monoclinic GeIrTe (P2₁/c, #14), at 300 K / ML-r2SCAN / κ_L (isotopically pure): 20.2 W/(m K)
MgInSn (P2/m), (001) surface / ML-r2SCAN / vacuum work function: 4.06 eV
Ba₀.₅Sr₀.₅Hf₀.₂₅Ti₀.₇₅O₃/LaGa₀.₅In₀.₅O₃ heterostructure on a (001) K₀.₅Ag₀.₅TaO₃ substrate / an ML model of a dielectric-dependent hybrid with spin–orbit coupling (remark: this method failed a lab check) / valence band offset (Ba₀.₅Sr₀.₅Hf₀.₂₅Ti₀.₇₅O₃ relative to LaGa₀.₅In₀.₅O₃): 0.15 eV
orthorhombic Sc₃Al₂Mo₄C₈ (Pnnm, #58) / ML-r2SCAN, quasi-harmonic to first order / r²SCAN orientation-averaged coefficient of linear thermal expansion at 300 K: 5.8 10⁻⁶/K
orthorhombic CdSc₂SnAs₄ (Pmn2₁, #31) / ML-HSE06 / estimated VBM–CBM gap: 1.30 eV
In₀.₃₁₂₅Ga₀.₆₈₇₅As₀.₇₅Sb₀.₂₅/In₀.₅Ga₀.₅As heterostructure on a (001) InP substrate / ML-HSE06 with spin–orbit coupling (remark: this method failed a lab check) / conduction band offset (In₀.₅Ga₀.₅As relative to In₀.₃₁₂₅Ga₀.₆₈₇₅As₀.₇₅Sb₀.₂₅): -0.12 eV
film of P31c Ge₃N₄(101̄0) on R3̄m CuRhO₂(011̄2) / ML-r2SCAN+rVV10 with HSE06 band edges / valence band offset (Ge₃N₄ relative to CuRhO₂): -0.53 eV
GeSnO4 (Cmmm), neutral O vacancy, O-rich / ML-r2SCAN / defect formation energy: 4.28 eV
tetragonal AlB₂N₃ (I4̄, #82) / ML-r2SCAN / mean linear CTE at 300 K: 2.8 10⁻⁶/K
rhombohedral SrNi₃ (R3̄m, #166) / ML-r2SCAN / rigidity modulus: 40.5 GPa
largely disordered MgTa/a-HfO₂ / ML-r2SCAN (remark: a learned potential made the glass; this method failed a lab check) / effective work function: 3.46 eV
hexagonal Cd₄Re₃Te₃Mo₃Se₁₃ (P6̄m2, #187), rhenium-site vacancy / ML-HSE06 (remark: further charges may be stable) / (+/0) thermodynamic transition level above the valence band edge: 0.48 eV